Estimates from a network trained on simulations for possibly hypothetical materials (not simulated directly):

[ML-r²SCAN with HSE06 band edges] MgCs2Ge in Cmcm, Sb_{Ge} center, in the growth that favours it most (remark: further charges may be stable): midgap formation energy = 0.03 eV
[ML-r²SCAN+rVV10] GaSiTe3 bilayer (remark: this method failed a lab check): separation energy per unit area = 0.271 J m-2
[ML-r²SCAN+rVV10] Sc2GeO5(010) in P-1: valence band maximum below the vacuum level = 6.83 eV
[ML-HSE06 + SOC] InxAl1−xSb (x = 0.4375)/In0.25Al0.75As0.3125Sb0.6875 heterojunction, pseudomorphic on AlSb(001) (remark: this method failed a lab check): valence band step from In0.25Al0.75As0.3125Sb0.6875 to In0.4375Al0.5625Sb = 0.29 eV
[ML-r²SCAN+rVV10] Al2SbAs in Pmc21: predicted energy band gap = 1.31 eV
[ML-r²SCAN] Ru3Be on amorphous ZrO2 with 7 O/nm² between them (remark: a learned potential made the glass; this method failed a lab check): effective gate work function φm,eff = 4.93 eV
[ML-r²SCAN] RhGa on CdZnTe2(110): specific interfacial energy = 0.99 J m-2
[ML-HSE] InSc8S4 in I4/m: predicted energy band gap = 0.00 eV
[ML-r²SCAN] a-Fe57Ni35B8 (remark: a learned potential made the glass): mass density = 7.96 g/cm³
[ML-r²SCAN] Mn12V5Os3N10 in R3: G-modulus = 115 GPa
[ML-HSE] tin niobate (SnNb2O6) in Pnma: predicted energy band gap = 2.60 eV
[ML-r²SCAN] BeZnS2 in P3m1, pair of S_Be and Be_S antisite defects, charge: 0: formation energy of a pair of neighbouring anti-site defects = 6.35 eV
[an ML model of a dielectric-dependent hybrid + SOC] YInO3/SrHf0.5Sn0.5O3 on LaScO3(001) (remark: this method failed a lab check): conduction band step from YInO3 to SrHf0.5Sn0.5O3 = 1.21 eV
[ML-r²SCAN] ScB2 on AlP(001): specific interfacial energy = 1.09 J m-2
[ML-r²SCAN+rVV10] non-crystalline (In2O3)0.404(GeO2)0.529(Ga2O3)0.066 (remark: a learned potential made the glass): Young's modulus of elasticity = 96 GPa
[ML-LDA] MgZrNiIr in F-43m: E_form = -0.55 eV/atom
[ML-r²SCAN] Al alloyed with F (T = 500 K): Gibbs free energy of grain boundary segregation = -0.77 eV
[ML-HSE] lanthanum triiodide (LaI3) in R-3c: high-frequency relative permittivity = 4.17
[ML-r²SCAN] Ti8Al in Cmcm, (010) surface: E_surf = 1.95 J m-2
[ML-r²SCAN+rVV10] Ta2AuSe4 in P3m1: E_form = -0.74 eV/atom
[ML-r²SCAN] CoAl on Ga2AsSb(110): specific interfacial energy = 1.34 J m-2
[ML-G0W0 with spin-orbit coupling] PaTl2Te3 in P2_12_12: predicted energy band gap = 1.18 eV
[ML-r²SCAN with HSE06 band edges] Ti2Ir2BiAs in Pm, Cd on As's site (remark: further charges may be stable): trap level Et − Ev (−/0) = 0.00 eV
[ML-PBEsol + SOC] Zn4NbSc5 in P4/mmm: resistivity ρ at 300 K = 50 uOhm cm